Estimates for ideal, clean interfaces

Q: What does estimated r2SCAN+rVV10 give for a Na2O(111)/K2S(111) junction?
A: The work of separation is 0.3 J/m².